Estimates for ideal, clean interfaces

CsCl-type HoRh(100) on top of hexagonal Ti(0001); surrogate r2SCAN+rVV10; work of separation per unit area: 4.79 J m⁻²
Ibam SiSe2(110) on P4mm PbTiO3(100); surrogate r2SCAN+rVV10; work of separation per unit area: 0.29 J m⁻²
rhombohedral Bi4Se3(0001) on top of hexagonal Re(0001); surrogate r2SCAN+rVV10; work of separation per unit area: 1.97 J m⁻²
Pm-3m ScAl3(110) on F-43m NiMnSb(110); surrogate r2SCAN+rVV10; work of separation per unit area: 2.87 J m⁻²
rhombohedral Al2O3(01-12) on top of orthorhombic BeSiN2(010); surrogate r2SCAN+rVV10; work of separation per unit area: 3.52 J m⁻²
cubic Sr3SnO(100) on top of tetragonal Ta2B(001); surrogate r2SCAN+rVV10; work of separation per unit area: 1.92 J m⁻²
perovskite Ti3AlN(110) on top of chalcopyrite CuAlTe2(110); surrogate r2SCAN+rVV10 (remark: this method failed a lab check: work of separation); work of separation per unit area: 2.74 J m⁻²
cubic ThO2(110) on top of monoclinic SrAl4O7(110); surrogate r2SCAN+rVV10; work of separation per unit area: 2.17 J m⁻²
monoclinic Ni3Sn4(20-1) on top of anti-K2NiF4-type Ca4P2O(101); surrogate r2SCAN+rVV10 (remark: this method failed a lab check: work of separation); work of separation per unit area: 1.22 J m⁻²
rhombohedral KLaS2(10-14) on top of orthorhombic GaO2H(100); surrogate r2SCAN+rVV10; work of separation per unit area: 0.66 J m⁻²
hcp Er(10-10) on top of L12 NbRh3(100); surrogate r2SCAN+rVV10; work of separation per unit area: 4.39 J m⁻²
CaMoO4(001)–Bi(0001) interface; surrogate r2SCAN+rVV10 (remark: this method failed a lab check: a work of adhesion's change between two substrates); interface separation energy: 0.27 J m⁻²
monoclinic Hf2Te(100) on top of orthorhombic CaAg(010); surrogate r2SCAN+rVV10; work of separation per unit area: 1.26 J m⁻²
cubic Laves phase YPt2(110) on top of hexagonal Zr5Si3(10-10); surrogate r2SCAN+rVV10; work of separation per unit area: 4.33 J m⁻²
hexagonal Zn(0001) on top of rhombohedral PdCoO2(01-12); surrogate r2SCAN+rVV10; work of separation per unit area: 1.52 J m⁻²
tetragonal ZrSiS(001) on top of orthorhombic CaZrO3(010); surrogate r2SCAN+rVV10 (remark: this method failed a lab check: work of separation); work of separation per unit area: 0.58 J m⁻²
tetragonal Sr2Nb5O9(001) on top of orthorhombic Ni3B(010); surrogate r2SCAN+rVV10; work of separation per unit area: 2.41 J m⁻²
rhombohedral PdCoO2(0001) on top of hexagonal Ru(10-11); surrogate r2SCAN+rVV10; work of separation per unit area: 5.74 J m⁻²
tetragonal BaSrTi2O6(100) [perovskite (110)] on top of cubic AlAs(110); surrogate r2SCAN+rVV10; work of separation per unit area: 1.61 J m⁻²
cubic Tl2PtCl6(110) on top of rhombohedral AlF3(10-14); surrogate r2SCAN+rVV10; work of separation per unit area: 0.61 J m⁻²
tetragonal MoSi2(110) on top of cubic CaS(100); surrogate r2SCAN+rVV10 (remark: this method failed a lab check: work of separation); work of separation per unit area: 1.07 J m⁻²
R-3m Pt3Te4(0001) on Fm-3m Ag(100); surrogate r2SCAN+rVV10; work of separation per unit area: 1.17 J m⁻²
rhombohedral Bi3Se4(0001) on top of cubic YbHg(111); surrogate r2SCAN+rVV10; work of separation per unit area: 2.36 J m⁻²
Cu3Au-type VIr3(100) on top of B1 KF(100); surrogate r2SCAN+rVV10 (remark: this method failed a lab check: work of separation); work of separation per unit area: 0.61 J m⁻²
CsCl-type TiTc(110) on top of orthorhombic NiGe(011); surrogate r2SCAN+rVV10; work of separation per unit area: 3.33 J m⁻²
face-centered cubic Rh(110) on top of orthorhombic V2C(010); surrogate r2SCAN+rVV10; work of separation per unit area: 5.5 J m⁻²
I4/m Ti5Te4(110) on R3m NiS(11-20); surrogate r2SCAN+rVV10; work of separation per unit area: 0.84 J m⁻²
WSi2(101)–Sn(100) interface; surrogate r2SCAN+rVV10 (remark: this method has passed no lab check, and failed one on pairs that react); interface separation energy: 1.66 J m⁻²
Ta(110) on MoN(0001) (δ-MoN structure); surrogate r2SCAN+rVV10 (remark: this method has passed no lab check, and failed one on pairs that react); interface separation energy: 5.47 J m⁻²
cubic Nb3Ge(100) on top of SiO2(001) [P4_12_12]; surrogate r2SCAN+rVV10 (remark: this method failed a lab check: work of separation); work of separation per unit area: 3.47 J m⁻²
face-centered cubic Ni(100) on top of tetragonal RbAgO(110); surrogate r2SCAN+rVV10 (remark: this method failed a lab check: work of separation); work of separation per unit area: 0.76 J m⁻²
monoclinic TaAs2(20-1) on top of hexagonal CdS(10-10); surrogate r2SCAN+rVV10 (remark: this method failed a lab check: work of separation); work of separation per unit area: 0.82 J m⁻²